Estimates for ideal, clean interfaces

| Formula | Theory | Remark | Work of separation [J/m²] |
|---|---|---|---|
| film of I4₁22 CdAs₂ (100) on Fm3̄m ThO₂ (111) | surrogate r2SCAN+rVV10 | - | 0.48 |
| film of Fm3̄m LaBi (100) on Pbcm TlF (100) | surrogate r2SCAN+rVV10 | this method failed a lab check: work of separation | 0.33 |
| I-42d CdSnP2(110) on I-42m Cu2HgSiTe4(110) | surrogate r2SCAN+rVV10 | - | 0.87 |
| film of R3̄c Ba₃W₂O₉ (112̄0) on P4₂/mnm ZnF₂ (101) | surrogate r2SCAN+rVV10 | - | 0.81 |
| film of I4/mmm Ca₄As₂O (001) on F4̄3m TaRuSb (110) | surrogate r2SCAN+rVV10 | - | 1.24 |
| film of Pmmn Cu₃Ge (001) on P6₃/mmc Na₃P (101̄0) | surrogate r2SCAN+rVV10 | this method failed a lab check: work of separation | 0.97 |
| F-43m InAs(100) on P63cm GdInO3(10-10) | surrogate r2SCAN+rVV10 | - | 1.28 |
| film of I4/mmm In (110) on R3m GeTe (112̄0) | surrogate r2SCAN+rVV10 | this method failed a lab check: work of separation | 0.75 |
| Pbca PdS2(001) on Cmc21 SrBi2Ta2O9(100) | surrogate r2SCAN+rVV10 | - | 0.4 |
| film of Fm3̄m LaS (100) on I4/mcm Hf₂Si (211) | surrogate r2SCAN+rVV10 | - | 1.65 |
| film of P2₁3 CoSi (111) on Fm3̄m Rb₂S (111) | surrogate r2SCAN+rVV10 | this method failed a lab check: work of separation | 0.57 |
| film of Pbcn W₂C (010) on R3m CsGeI₃ (112̄0) | surrogate r2SCAN+rVV10 | this method failed a lab check: work of separation | 1.65 |
| C2/m NbAs2(10-1) on P6/mmm YCu5(0001) | surrogate r2SCAN+rVV10 | - | 2.48 |
| R-3m TlSbTe2(0001) on Cmme Pb2OClF(111) | surrogate r2SCAN+rVV10 | - | 0.29 |
| film of Fd3̄m ZrMo₂ (110) on Fm3̄m GeTe (110) | surrogate r2SCAN+rVV10 | this method failed a lab check: work of separation | 3.2 |
| film of P2₁3 CoSi (111) on P2₁/m Pt₆Si₅ (001) | surrogate r2SCAN+rVV10 | - | 3.97 |
| film of P6₃mc Ru₇B₃ (101̄0) on R3̄c Ga₂O₃ (101̄1) | surrogate r2SCAN+rVV10 | this method failed a lab check: work of separation | 2.39 |
| film of Pnnm NiSb₂ (010) on P4/mbm YB₄ (110) | surrogate r2SCAN+rVV10 | - | 2.19 |
| La (111) in contact with FeB-type TiSi (110) | surrogate r2SCAN+rVV10 | this method has passed no lab check, and failed one on pairs that react | 2.38 |
| Be(0001) on Al-ended AlB2(0001) (aluminium diboride structure) | surrogate r2SCAN+rVV10 | this method has passed no lab check, and failed one on pairs that react | 2.42 |
| film of P2/c InTaO₄ (110) on Fm3̄m NaBr (110) | surrogate r2SCAN+rVV10 | - | 0.48 |
| film of P6̄m2 GaSe (0001) on Pmn2₁ Ag₃PS₄ (010) | surrogate r2SCAN+rVV10 | - | 0.27 |
| Al₃Sc (111) in contact with scheelite-type LiYF₄ (112) | surrogate r2SCAN+rVV10 | this method failed a lab check: a work of adhesion's change between two substrates | 0.49 |
| film of P6₃/mmc Ti₂AlN (0001) on P6̄2m NaO (0001) | surrogate r2SCAN+rVV10 | this method failed a lab check: work of separation | 2.95 |
| R-3m Ba2PCl(0001) on P-3m1 SrMg2N2(0001) | surrogate r2SCAN+rVV10 | - | 0.28 |
| film of Fm3̄m Ag (110) on Ibam SiSe₂ (010) | surrogate r2SCAN+rVV10 | this method failed a lab check: work of separation | 0.55 |
| film of P6₃/mmc Ru (0001) on P2₁3 RhSi (100) | surrogate r2SCAN+rVV10 | - | 4.14 |
| P63mc AlN(11-20) on I-42d SiO2(110) | surrogate r2SCAN+rVV10 | - | 1.85 |
| film of C2/m Pt₃Si (101̄) on P6₂22 CrSi₂ (101̄0) | surrogate r2SCAN+rVV10 | this method failed a lab check: work of separation | 3.91 |
| Pm-3m PrCd(100) on I41/amd ThCl4(001) | surrogate r2SCAN+rVV10 | this method failed a lab check: work of separation | 1.23 |
| film of Fm3̄m ScS (100) on Pm3̄m LuPd (100) | surrogate r2SCAN+rVV10 | - | 1.59 |
| film of I4₁/amd MoB (001) on Pmn2₁ Ag₃PS₄ (100) | surrogate r2SCAN+rVV10 | this method failed a lab check: work of separation | 1.33 |